melt-quenched amorphous Si0.38Zn0.34Sn0.28Ox by ML-r2SCAN+rVV10 (remark: a learned potential made the glass) => density 4.52 g/cm³
rhombohedral CuTaO3 in #148 by ML-r2SCAN => hole mass 9.2 m_e
tetragonal CaAgCuCl4 in #82 by ML-r2SCAN => bulk modulus 23.2 GPa
cubic PdSi2 in #225 by ML-r2SCAN (remark: without LO-TO splitting) => highest zone-center phonon 295 cm-1
melt-quenched amorphous In0.45Nb0.24Mg0.19Ga0.12Ox by ML-r2SCAN+rVV10 (remark: a learned potential made the glass) => Young's modulus 104 GPa
melt-quenched amorphous Te0.38Se0.37Ge0.25 by ML-HSE06 (remark: a learned potential made the glass) => predicted gap without tail states 1.68 eV
PdH on Si(110) by ML-r2SCAN => interface energy -1.20 J/m²
orthorhombic CaMnSiS4 in #40 by ML-r2SCAN+rVV10 => bulk modulus 48.2 GPa
Hf5Ge2Si2 in Pnma by ML-r2SCAN => shear modulus 83 GPa
trigonal Pa(HPO3)2 in #164 by ML-r2SCAN+rVV10 => formation energy -2.29 eV/atom
tetragonal CuAl2(110) on top of cubic BaSnO3(100) by ML-r2SCAN+rVV10 with HSE06 band edges (remark: this method failed a lab check) => electron barrier -0.66 eV
GaAl2N3 in Cc, Bi on Al's site by ML-HSE06 (remark: further charges may be stable) => transition level above valence band (0/-1) 4.09 eV
orthorhombic HgIn2As2Br2(010) in #31 by ML-r2SCAN => ionization potential 6.38 eV
Y2Ti2O5Se2 in I4/mmm, Ti on Y's site, in the growth that favours it most by ML-r2SCAN with HSE06 band edges (remark: further charges may be stable) => formation energy with Fermi level in mid gap 0.82 eV
a-In0.49Ta0.34Cu0.17 by ML-r2SCAN (remark: a learned potential made the glass) => density 10.73 g/cm³
NaSc4N5 in Immm, (010) surface by ML-RPBE => adsorption energy of OH by RPBE -0.22 eV
tetragonal Ba4SnF10 in #87 by ML-r2SCAN => electron effective mass 1.36 m_e
Ga2SbP in Pca21, interstitial P by ML-HSE06 (remark: further charges may be stable) => transition level above valence band (+1/0) 0.33 eV
interface between NiAl(110) and corundum-type Al2O3(01−12) by ML-r2SCAN+rVV10 (remark: this method failed a lab check) => work of separation 1.21 J/m²
monoclinic Rb3Sr6Bi3As2 in #9, at 300 K by ML-r2SCAN => isotopically pure lattice thermal conductivity 0.47 W/(m K)
monoclinic CdSbO2I in #11 by ML-r2SCAN0 => static dielectric constant 14.4
monoclinic SmPaO4(010) in #13 by ML-r2SCAN (remark: 4f levels left out) => ionization potential 6.99 eV
InAlAs (25% In)–Al0.25Ga0.75As0.875P0.125 heterointerface on GaAs(001) by ML-HSE06 + SOC (remark: this method failed a lab check) => electron barrier from the first layer into the second 0.08 eV
a-Dy2Zr2O7 on InSb by ML-r2SCAN with hybrid band edges (remark: a learned potential made the glass; this method failed a lab check; 4f levels left out) => electron barrier 3.00 eV